Surrogate-model predictions

Compound & Method & W_sep [J/m2] \\
\hline
SmRh(110) [Pm-3m] on top of V8N(100) [P42/mnm] & ML-estimated r2SCAN+rVV10 & 3.8 \\